Estimates, from a fitted model

# ML-estimated resistivity [μΩ-cm]
MgSn3 | 21
Ti₀.₃₂₈Sc₀.₄₉₂Ta₀.₁Al₁.₀₈ | 33
LaInS (No. 198) | 77
Pr₂InAu₂ (No. 127) | 90
SrGdO | 130